Estimates, from a fitted model

# ML-estimated room-temperature thermal conductivity [W/(cm K)]; ML-estimated melting temperature [K]; ML-estimated Debye temperature [K]; ML-estimated bulk modulus [gigapascals]
La$_2$ZrO$_5$: 0.0322, 2600, 420, 129
NiAsRu: 0.095, 1400, 330, 195
In$_{0.5}$Y$_{0.5}$N: 0.091, 2000, 440, 148
Ag3SbSe4: 0.00435, 850, 150, 38.7
ZrInCo: 0.058, 1500, 330, 126
Cs$_2$NaYbCl$_6$: 0.0098, 1000, 180, 22.1
CoPtO: 0.384, 1700, 320, 229
Mn$_{0.02}$W$_{0.1}$Mo$_{0.9}$Se$_2$ [P6$_3$/mmc]: 0.222, 1500, 250, 46.5